Machine-learning estimates, not calculations

α-Al$_2$O$_3$ (space group R-3c), defect pair of interstitial chromium and a silicon substitutional on aluminum
functional: estimated HSE
remark: shallow levels aren't counted
(2+/+) CTL above the VBM: 4.69 eV

cubic SiC (space group F-43m), migration of the $\mathrm{N_{Si}}$–$\mathrm{V_{Si}}$ pair, 3C, q=-2
functional: ML-r²SCAN
migration barrier: 5.34 eV